Estimates for ideal, clean interfaces

ML-r2SCAN+rVV10 predicts that a WC-type ZrTe (10$\bar{1}$0)/CsCl-type ErMg (110) junction has an interfacial work of separation of 1.7 J/m2.
ML-r2SCAN+rVV10 predicts that a cubic Laves phase YRh$_{2}$ (100)/orthorhombic IrSi (011) junction has an interfacial work of separation of 3.9 J/m2.
ML-r2SCAN+rVV10 gives a tetragonal TiAl (110)/antifluorite Ir$_{2}$P (111) junction an interfacial work of separation of 4.2 J/m2.
ML-r2SCAN+rVV10 gives Fm-3m Cu(111) on Pnnm OsSb2(010) (remark: this method failed a lab check: work of separation) an interfacial work of separation of 1.9 J/m2.
ML-r2SCAN+rVV10 gives a B2 NdZn (110)/rhombohedral RbSmO$_{2}$ (0001) junction (remark: this method failed a lab check: work of separation) an interfacial work of separation of 0.3 J/m2.
ML-r2SCAN+rVV10 gives an orthorhombic Ca$_{3}$SiO (100)/half-Heusler NdPdBi (110) junction an interfacial work of separation of 1.4 J/m2.
ML-r2SCAN+rVV10 gives Im-3m Ta(110) on P-421m AgYTe2(001) (remark: this method failed a lab check: work of separation) an interfacial work of separation of 1.9 J/m2.
ML-r2SCAN+rVV10 gives a hexagonal PdTe (10$\bar{1}$0)/tetragonal TiAl (001) junction an interfacial work of separation of 3.2 J/m2.
ML-r2SCAN+rVV10 gives P6/mmm ThIr5(0001) on Pnma NdGaO3(110) (remark: this method failed a lab check: work of separation) an interfacial work of separation of 2.2 J/m2.
ML-r2SCAN+rVV10 gives Li (110)/LaInO$_{3}$ (100) (remark: this method failed a lab check: a work of adhesion's change between two substrates) an interfacial work of separation of 2 J/m2.
ML-r2SCAN+rVV10 gives an A15 W (111)/hexagonal Ho (0001) junction an interfacial work of separation of 4.2 J/m2.
ML-r2SCAN+rVV10 gives a cubic Fe$_{4}$N (100)/cubic LaS (100) junction an interfacial work of separation of 1.9 J/m2.
ML-r2SCAN+rVV10 gives a cubic YMg (110)/hexagonal Zr (10$\bar{1}$0) junction an interfacial work of separation of 2.5 J/m2.
ML-r2SCAN+rVV10 predicts that a tetragonal CuAl$_{2}$ (110)/cubic NbO (100) junction has an interfacial work of separation of 3.1 J/m2.
ML-r2SCAN+rVV10 predicts that a NaCl-type TbAs (100)/cubic AlAs (100) junction (remark: this method failed a lab check: work of separation) has an interfacial work of separation of 1.2 J/m2.
ML-r2SCAN+rVV10 predicts that C2/m Ni3Sn4(100) on P63/mmc Ti3SiC2(0001) has an interfacial work of separation of 3.8 J/m2.
ML-r2SCAN+rVV10 gives an orthorhombic perovskite GdGaO$_{3}$ (100)/polar orthorhombic ZrO$_{2}$ (100) junction an interfacial work of separation of 2.1 J/m2.
ML-r2SCAN+rVV10 predicts that an orthorhombic Ni$_{2}$Si (001)/tetragonal PdHg (111) junction has an interfacial work of separation of 3.2 J/m2.
ML-r2SCAN+rVV10 predicts that a body-centered cubic Nb (110)/anti-K2NiF4-type Ca$_{4}$P$_{2}$O (001) junction (remark: this method failed a lab check: work of separation) has an interfacial work of separation of 1.4 J/m2.
ML-r2SCAN+rVV10 predicts that a tetragonal NbP (101)/orthorhombic Na$_{2}$PtO$_{2}$ (001) junction (remark: this method failed a lab check: work of separation) has an interfacial work of separation of 0.9 J/m2.
ML-r2SCAN+rVV10 gives a cubic CsH (100)/cubic Cs$_{2}$GeF$_{6}$ (111) junction an interfacial work of separation of 0.2 J/m2.
ML-r2SCAN+rVV10 gives Au(111) on Ta2O5(111) (B-type pentoxide structure) (remark: this method failed a lab check: a work of adhesion's change between two substrates) an interfacial work of separation of 0.5 J/m2.
ML-r2SCAN+rVV10 predicts that LaCrO3(100) [Pnma] grown on MoS2(0001) [P6_3/mmc] has an interfacial work of separation of 0.5 J/m2.
ML-r2SCAN+rVV10 gives a tetragonal NiF$_{2}$ (100)/monoclinic TiS$_{3}$ (001) junction an interfacial work of separation of 0.3 J/m2.
ML-r2SCAN+rVV10 gives a trigonal Li$_{2}$ZrF$_{6}$ (10$\bar{1}$0)/wolframite-type ZnWO$_{4}$ (010) junction an interfacial work of separation of 0.8 J/m2.
ML-r2SCAN+rVV10 predicts that R-3m RbErS2(0001) on Ibam Ba2ZnSb2(011) has an interfacial work of separation of 0.3 J/m2.
ML-r2SCAN+rVV10 predicts that W (110)/Sr-terminated SrHfO$_{3}$ (101) (remark: this method failed a lab check: a work of adhesion's change between two substrates) has an interfacial work of separation of 1.2 J/m2.
ML-r2SCAN+rVV10 predicts that P6/mmm YSi2(10-10) on P-3m1 MgBe2N2(10-11) (remark: this method failed a lab check: work of separation) has an interfacial work of separation of 0.7 J/m2.
ML-r2SCAN+rVV10 gives P63/mmc Na3Sb(0001) on R3m InSe(0001) an interfacial work of separation of 0.3 J/m2.
ML-r2SCAN+rVV10 gives a rhombohedral RbLaSe$_{2}$ (0001)/rhombohedral Sr$_{2}$NI (10$\bar{1}$4) junction an interfacial work of separation of 0.2 J/m2.
ML-r2SCAN+rVV10 predicts that a cubic Cu$_{3}$NbSe$_{4}$ (100)/cubic AlAs (100) junction has an interfacial work of separation of 1.2 J/m2.
ML-r2SCAN+rVV10 predicts that R-3m As(0001) on P-3m1 Ti2O(10-10) has an interfacial work of separation of 3.2 J/m2.